Estimated by a model fitted to DFT

LaRu2 (111) (Fd-3m) on praseodymium dihydride (111) (Fm-3m) | ML-estimated r²SCAN+rVV10 | W_sep 1.92 J/m^2
Pd(001) on Pt-ended PtCoO2(0001) (delafossite structure) | ML-estimated r²SCAN+rVV10 (remark: this method has passed no lab check, and failed one on pairs that react) | W_sep 4.78 J/m^2